Estimates for ideal, clean interfaces

Compound  Method  Remark  Work of separation [J/m²]
Tl(0001) coating on ilmenite-type ZnTiO3(0001)  estimated r2SCAN+rVV10  this method failed a lab check: a work of adhesion's change between two substrates  0.69